{"compound": "Ca2PbS3", "space_group": "Cmcm", "method": "ML-r2SCAN+rVV10", "formation enthalpy [eV atom⁻¹]": -1.83}
{"compound": "Na6MnF8", "space_group": "Fm-3m", "method": "ML-r2SCAN+U+rVV10", "predicted energy gap [eV]": 3.78}
{"compound": "La2CaRuO6", "space_group": "P21/c", "system": "Sc_{Ru} defect", "method": "ML-r2SCAN with HSE06 band edges", "remark": "further charges may be stable", "(0/-) level relative to the valence band maximum [eV]": 0.69}
{"compound": "CsPd(CO)3(CI)3", "space_group": "R-3", "method": "ML-r2SCAN+rVV10", "electron effective mass m* [m_e]": 2.8}
{"compound": "anatase-structured TiO2(101) covered by Pd(111)", "method": "ML-r2SCAN+rVV10 with HSE06 band edges", "electron injection barrier [eV]": 0.46}
{"compound": "SrZn2P2", "space_group": "P-3m1", "method": "ML-r²SCAN", "high-frequency dielectric constant ε_∞ (r2SCAN)": 9.6}
{"compound": "Na2PbO2", "space_group": "P-1", "method": "ML-DD-r2SCANH with spin-orbit coupling", "predicted energy gap [eV]": 3.61}
{"compound": "NaTaO3/NaSbO3, coherently strained to (001)-oriented SrHfO3", "method": "an ML model of a dielectric-dependent hybrid with spin–orbit coupling", "remark": "this method failed a lab check", "valence-band offset (first layer minus the second layer) [eV]": 0.37}